ML-r2SCAN predicts that TlBO2 (P41) has an elastic stiffness constant C11 of 44 GPa.